Surrogate-model predictions

monoclinic HfO2 (P21/c), Ag on Hf's site next to Y on Hf's site; ML-estimated hybrid DFT (HSE06) (remark: shallow levels aren't counted); (2-/3-) CTL above the VBM 2.09 eV
ZnO (zinc oxide), substitutional calcium impurity at the zinc site next to a substitutional tellurium impurity at the oxygen site ($\mathrm{Ca_{Zn}}$–$\mathrm{Te_{O}}$); ML-estimated hybrid DFT (HSE06) (remark: shallow levels aren't counted); (1+/0) CTL above the VBM 0.69 eV
m-zirconia, oxygen monovacancy next to a nitrogen interstitial ($\mathrm{V_{O}}$–$\mathrm{N_{i}}$); ML-estimated hybrid DFT (HSE06) (remark: shallow levels aren't counted); (3+/1+) CTL above the VBM 1.78 eV
alpha-alumina (R$\bar{3}$c), substitutional lithium impurity at the aluminum site next to a substitutional tin impurity at the aluminum site ($\mathrm{Li_{Al}}$–$\mathrm{Sn_{Al}}$); ML-predicted hybrid DFT (HSE06) (remark: shallow levels aren't counted); (0/1-) CTL above the VBM 1.07 eV
HfZrO$_4$ (HZO) (Pc), substitutional sulfur impurity at the oxygen site next to a chromium interstitial ($\mathrm{S_{O}}$–$\mathrm{Cr_{i}}$), an ordered alloy; estimated hybrid DFT (HSE06) (remark: shallow levels aren't counted); (8+/7+) CTL above the VBM 0.68 eV
4H-silicon carbide, substitutional tin impurity at the carbon site next to a beryllium interstitial ($\mathrm{Sn_{C}}$–$\mathrm{Be_{i}}$); surrogate hybrid DFT (HSE06) (remark: shallow levels aren't counted); (2+/0) CTL above the VBM 2.11 eV
alpha-quartz GeO2 (P3121), Ba on Ge's site next to interstitial Cu; ML-hybrid DFT (HSE06) (remark: shallow levels aren't counted); (0/1-) CTL above the VBM 2.63 eV
AlN (aluminum nitride), substitutional barium impurity at the aluminum site next to a substitutional yttrium impurity at the aluminum site ($\mathrm{Ba_{Al}}$–$\mathrm{Y_{Al}}$); ML-estimated hybrid DFT (HSE06) (remark: shallow levels aren't counted); (0/1-) CTL above the VBM 1.62 eV